Please note that all values here are machine-learned estimates of the indicated method's results, not actual calculations or measurements. Some random noise has been added.

Our ML-DFT (r2SCAN) estimate of the solute segregation energy (energy with the dopant at its preferred interface site less that with it in the semiconductor) for an interface between Gd (hcp) and SiGe (110) containing interstitial Ti (remark: an idealized interface) is -3.71 eV.
Entry for N on a host lattice site at the boundary between Si (111) and a film of Pd (fcc) (remark: an idealized interface): ML-DFT (r2SCAN) dopant segregation energy (positive if the dopant prefers the semiconductor interior to every interface site) = -2.2 eV.
In ML-DFT (r2SCAN), the dopant segregation energy associated with one C atom in an interstitial position at the interface that Ge (110) forms with TaPd2 (remark: an idealized interface) is -2.1 eV.
Evaluating the bulk-to-interface segregation energy for a single Pt interstitial at the boundary between SiGe (100) and a film of Cr3Si (remark: an idealized interface) with ML-DFT (r2SCAN) gives -2.3 eV.
Entry for Ag at an interstitial site at the boundary between Si (100) and a film of amorphous Sc0.8Y0.2O1.5 (remark: an idealized interface; a learned potential made the glass): ML-DFT (r2SCAN) solute segregation energy (energy with the dopant at its preferred interface site less that with it in the semiconductor) = -1.41 eV.
